ML estimates for known or invented materials

crystal, method, remark, result
junction between CaZrO3 and K0.5Ag0.5Ta0.5Sb0.5O3 on a (001) BiInO3 substrate, an ML model of a dielectric-dependent hybrid + spin-orbit coupling, this method failed a lab check, E_v(CaZrO3) - E_v(K0.5Ag0.5Ta0.5Sb0.5O3) -0.35 eV
junction between β-Al0.75Ga1.25O3 and β-In0.5Ga1.5O3 on a (001) β-Ga2O3 substrate, an ML model of a dielectric-dependent hybrid + spin-orbit coupling, this method failed a lab check, E_v(β-Al0.75Ga1.25O3) - E_v(β-In0.5Ga1.5O3) -0.18 eV
junction between β-Al0.25In0.25Ga1.5O3 and β-Al1.5In0.5O3 on a (−201) β-Al1.5Ga0.5O3 substrate, an ML model of a dielectric-dependent hybrid + spin-orbit coupling, this method failed a lab check, E_v(β-Al0.25In0.25Ga1.5O3) - E_v(β-Al1.5In0.5O3) 0.15 eV
junction between β-Al1.5In0.5O3 and β-Ga2O3 on a (010) β-In0.25Ga1.75O3 substrate, an ML model of a dielectric-dependent hybrid + spin-orbit coupling, this method failed a lab check, E_v(β-Al1.5In0.5O3) - E_v(β-Ga2O3) -0.26 eV
junction between β-Al0.5In0.25Ga1.25O3 and β-AlGaO3 on a (−201) β-In0.25Ga1.75O3 substrate, an ML model of a dielectric-dependent hybrid + spin-orbit coupling, this method failed a lab check, E_v(β-Al0.5In0.25Ga1.25O3) - E_v(β-AlGaO3) 0.27 eV
junction between BaTiO3 and Ca0.5Pb0.5Sn0.5Ti0.5O3 on a (001) SrZrO3 substrate, an ML model of a dielectric-dependent hybrid + spin-orbit coupling, this method failed a lab check, E_v(BaTiO3) - E_v(Ca0.5Pb0.5Sn0.5Ti0.5O3) -0.53 eV
junction between Sr0.5Pb0.5TiO3 and Sr0.5Pb0.5ZrO3 on a (001) GdScO3 substrate, an ML model of a dielectric-dependent hybrid + spin-orbit coupling, this method failed a lab check, E_v(Sr0.5Pb0.5TiO3) - E_v(Sr0.5Pb0.5ZrO3) 0.01 eV
junction between La0.5Bi0.5ScO3 and PbZr0.25Ti0.75O3 on a (001) KNbO3 substrate, an ML model of a dielectric-dependent hybrid + spin-orbit coupling, this method failed a lab check, E_v(La0.5Bi0.5ScO3) - E_v(PbZr0.25Ti0.75O3) -0.07 eV